At the ML-r2SCAN+rVV10 with HSE06 band edges level, FeSi(100) covered by YNiBi(110) shows a valence offset (film less substrate) of 0.7 eV.
At the ML-r2SCAN+rVV10 with HSE06 band edges level, P63mc CdSe(10-10) on P-421m BaS3(100), fit 2 shows a valence offset (film less substrate) of 0.1 eV.